Neither calculated nor measured, every value below is a machine-learned model's estimate of what the named method would find. Some random noise has been added.

The table lists the estimated r2SCAN segregation energy per dopant atom for an interstitial Zn atom sitting between the MoSi2 (MoSi2 type) film and the Ge(111) surface (remark: an idealized interface) as -1.76 eV.
The work of separation (relaxed separated slabs minus the joined interface, per unit area, with the impurity on its preferred side) that estimated r2SCAN+rVV10 assigns to a layer of Pt(111) on a substrate of fluorite-type CeO2(111) with Si at 0.77 monolayer coverage sandwiched between them (remark: this method failed a lab check: a work of adhesion's change between two substrates) is 1.86 J/m2.
Checked the estimated HSE06 defect-defect binding energy for one Ti atom in an interstitial position adjacent to Ru at an interstitial site in bixbyite In2O3 (remark: all defects neutral) and got 0.8 eV.
The estimated HSE06 result for the neutral-pair binding energy of an extra Nb atom between lattice sites in the first coordination shell of a single Pd interstitial in litharge-type SnO is 1.3 eV.
At the estimated r2SCAN level, the separation energy per unit area (after relaxation, impurity kept on the side that minimizes the energy) for the Al3Sc(111)/WSi-ended W5Si3(110) (W5Si3 structure) stack with 9.0 Cl atoms per square nanometre between the layers (remark: not checked against measurements) is 0.5 J/m².
The entry for silicon with Mn at an interstitial site sitting right next to Mn substituting for Si records the estimated HSE06 pair stabilization energy (energy saved by combining two neutral defects into a neutral complex) as 2.7 eV.
